According to ML-DFT-r2SCAN, SnCaNa2C2O8 (space group P2/m, no. 10) has an electron band mass of 0.7 m0.

According to ML-DFT-r2SCAN, CsTaP2O8 (space group C2/m, no. 12) has an electron band mass of 1.5 m0.